Machine-learning estimates, not calculations

## CsCl-type LiTl(110) on a hexagonal Zr3Al3C5(0001) substrate
ML-predicted r2SCAN+rVV10 results
work of separation: 1.52 J/m²

## P63/mmc Ti2GaN(0001) on P6/mmm ThIr5(0001)
ML-predicted r2SCAN+rVV10 results
work of separation: 6.67 J/m²

## Cmcm BaZnOS(110) on R-3m Ba2NF(0001)
ML-predicted r2SCAN+rVV10 results
work of separation: 0.91 J/m²

## D8m V5Si3(100) on an orthorhombic SrCaGe(100) substrate
ML-predicted r2SCAN+rVV10 results
remark: this method failed a lab check: work of separation
work of separation: 1.94 J/m²